Machine-learning estimates, not calculations

tetragonal Cu$_2$CdGeSe$_4$ (103)/cubic Ge (110) stack by ML-r²SCAN+rVV10 => work of separation 1.23 J/m2